SnO₂ (tin(IV) oxide) (space group I4̄2d), (103) slab, from the bulk band edges; ML-DFT (r2SCAN); ionization energy 8.84 eV
BeSiSb₂ (110) surface (space group I4̄2d), from the bulk band edges; ML-r2SCAN+rVV10; ionization energy 4.84 eV
YCoO₃ (yttrium orthocobaltite) (space group P6₃cm), (112̄0) slab, from the bulk band edges; ML-DFT (r2SCAN); ionization energy 5.27 eV
Ca₂P₂S₆ (011) surface (space group P2₁/c), from the bulk band edges; ML-hybrid DFT (HSE06); ionization energy 6.61 eV
Ca₄SeS₃ (201) surface (space group C2/m), from the bulk band edges; ML-hybrid DFT (HSE06); ionization energy 5.39 eV
Lu2ZnO4 (space group C2/m), (311) surface, from the bulk band edges; ML-hybrid DFT (HSE06); ionization energy 6.58 eV
GaBa₃N₃ (123̄2) surface (space group R3̄c), from the bulk band edges; ML-hybrid DFT (HSE06); ionization energy 2.32 eV
ScMg₂AgTe₄ (001) surface (space group I4̄2m), from the bulk band edges; ML-r2SCAN+rVV10; ionization energy 6.81 eV
Ag₅KS₃ (101̄2) surface (space group P6̄2c), from the bulk band edges; ML-hybrid DFT (HSE06); ionization energy 5.02 eV
VLa₂LiO₆ (221̄) surface (space group P2₁/c), from the bulk band edges; ML-hybrid DFT (HSE06); ionization energy 7.04 eV
AgK₃Se₂ (011̄8) surface (space group R3̄c), from the bulk band edges; ML-r2SCAN+rVV10; ionization energy 3.69 eV
VMgCsF₆ (211) surface (space group Imma), from the bulk band edges; ML-r2SCAN+U; ionization energy 5.87 eV
AgAsOF₄ (001) surface (space group P2₁/c), from the bulk band edges; ML-DFT (r2SCAN); ionization energy 7.22 eV
C8H9Cl2NO4 (space group P-1), (001) surface, from the bulk band edges; ML-DFT (r2SCAN); ionization energy 5.89 eV
YBa₂SbTe₅ (010) surface (space group Cmc2₁), from the bulk band edges; ML-r2SCAN+rVV10; ionization energy 5.27 eV
Sn₃Li₄Se₈ (001) surface (space group C2/m), from the bulk band edges; ML-hybrid DFT (HSE06); ionization energy 5.35 eV
BeKSb (100) surface (space group P4/nmm), from the bulk band edges; ML-DFT (r2SCAN); ionization energy 3.16 eV
MgCo₂P₂O₈ (011) surface (space group P1̄), from the bulk band edges; ML-hybrid DFT (HSE06); ionization energy 8.27 eV
PMoO₄ (100) surface (space group I4₁md), from the bulk band edges; ML-hybrid DFT (HSE06); ionization energy 5.94 eV
AlCd₂AgSe₄ (201) surface (space group Ia3̄), from the bulk band edges; ML-r2SCAN+rVV10; ionization energy 5.91 eV
In₄Gd₂S₉ (101) surface (space group P2₁/m), from the bulk band edges; ML-r2SCAN+rVV10; ionization energy 6.27 eV
TaRuP (space group F-43m), (100) surface, from the bulk band edges; ML-hybrid DFT (HSE06); ionization energy 4.51 eV
WSr₃N₄ (010) surface (space group Pmn2₁), from the bulk band edges; ML-hybrid DFT (HSE06); ionization energy 2.92 eV
BeMgO₂ (101̄0) surface (space group P6₃mc), from the bulk band edges; ML-DFT (r2SCAN); ionization energy 6.00 eV
Sr₂Sn₄TePbO₁₈ (001) surface (space group P2₁), from the bulk band edges; ML-hybrid DFT (HSE06); ionization energy 7.51 eV
Sb₂P₄O₁₃ (001) surface (space group C2/c), from the bulk band edges; ML-hybrid DFT (HSE06); ionization energy 7.81 eV
AgMgVO4 (space group Pnma), (110) surface, from the bulk band edges; ML-hybrid DFT (HSE06); ionization energy 7.80 eV
Rb2Al2O(PO4)2 (space group P-1), (001) surface, from the bulk band edges; ML-DFT (r2SCAN); ionization energy 6.67 eV
Sn₂SrB₂Se₄S₃ (101) surface (space group P1), from the bulk band edges; ML-r2SCAN+rVV10; ionization energy 5.47 eV
Na2MnIr2F12 (space group I-4), (312) surface, from the bulk band edges; ML-DFT (r2SCAN); ionization energy 6.77 eV
Al₃Na₃Te₂O₁₂ (101̄) surface (space group C2), from the bulk band edges; ML-hybrid DFT (HSE06); ionization energy 7.94 eV
Bi2CdTe4 (space group R-3m), (0001) surface, from the bulk band edges; ML-r2SCAN+rVV10; ionization energy 5.20 eV